Machine-learning estimates for real and hypothetical materials.

We ran ML-r2SCAN on a learned potential's paths on boron diffusion via vacancies in FeB (iron monoboride) (space group No. 63) (path: the easiest) and found that its migration energy is 0.7 eV.
We ran ML-HSE06 + spin-orbit coupling on GaAs/In0.125Ga0.875P on GaAs(001) (remark: this method failed a lab check) and found that its conduction band offset (In$_{0.125}$Ga$_{0.875}$P relative to GaAs) is 0.1 eV.
When KFrTe (space group No. 129) is calculated with ML-r2SCAN+rVV10, the isotope-pure κ$_{ph}$ at T = 300 K, averaged over directions (BTE, r2SCAN) is 0.7 W/m-K.
When the CdNa$_{4}$P$_{2}$(0001) surface (space group No. 166) is calculated with ML-DFT-r2SCAN, the ionization energy is 3.3 eV.
When a Ga$_{0.125}$Al$_{0.875}$Sb/zinc telluride heterostructure on a (001) InP$_{0.875}$Sb$_{0.125}$ substrate is calculated with ML-HSE06 + spin-orbit coupling (remark: this method failed a lab check), the conduction band offset (ZnTe relative to Al$_{0.875}$Ga$_{0.125}$Sb) is 0.3 eV.
We ran ML-DFT-r2SCAN on the Pd$_{5}$HfP(1 0 0) surface (space group No. 123) and found that its surface energy γ is 1.6 J/m2.
We ran ML-r2SCAN+rVV10 on amorphous 43.9La$_{2}$O$_{3}$·31.7SiO$_{2}$·24.5TiO$_{2}$ (remark: a learned potential made the glass) and found that its density (d) is 5.3 g cm⁻³.
When Au$_{9}$Rh$_{6}$Ga$_{5}$Ca$_{4}$Sr$_{6}$ (space group No. 25) is calculated with ML-DFT-r2SCAN, the formation enthalpy is -0.7 eV/atom.